According to ML-r2SCAN+rVV10 with HSE06 band edges, Tl(0001) on top of YAlO3(100) has a Schottky barrier Φ_n of 2.99 eV.
According to ML-r2SCAN, monoclinic GeS2Sr2 (No. 12) has a predicted bandgap energy of 0.77 eV.
At the ML-r2SCAN+U level, CoCrF5 (Immm) shows a m_e* of 2.36 m₀.
According to ML-r2SCAN+rVV10 with HSE06 band edges, TlBr(110) with a NiAl(110) overlayer (remark: this method failed a lab check) has a Schottky barrier Φ_n of 0.16 eV.